Learned estimates of DFT results for real and hypothetical materials (not first-principles results):

According to ML-DFT-r2SCAN, a (1 1 1)-oriented surface of MgHfRuIr (F-43m) has a work function of 4.0 eV. At the ML-DFT-r2SCAN level, Hf2ZrMn (P4/mmm) shows an energy of formation of 0.0 eV per atom. According to ML-r²SCAN+rVV10, monolayer ZrSe2 on Os(0001) has a unrelaxed work of separation of 1.5 J/m². According to ML-DFT-HSE06, La2TaO4Cl3 (Pmmn) has a predicted band gap of 5.2 eV. At the ML-HSE06+SOC level, the Al0.25Ga0.75As0.5Sb0.5/GaAs0.875P0.125 heterojunction, (110) orientation, at the in-plane lattice constant of GaAs (remark: this method failed a lab check) shows an electron barrier from the first layer into the second of -0.1 eV. At the ML-DD-RSH-CAM level, an oxygen vacancy in BaSr2Si3O9 (P-1) (remark: further charges may be stable) shows a transition level above valence band (0/-1) of 8.1 eV. At the ML-DFT-r2SCAN level, amorphous Si60Ta40 oxide (remark: a learned potential made the glass) shows a formation energy of -2.9 eV/atom. At the ML-r²SCAN+rVV10 level, Cs6Al5Zn2AuS12 (Pnma) shows a mean electron mass of 1.3 electron masses.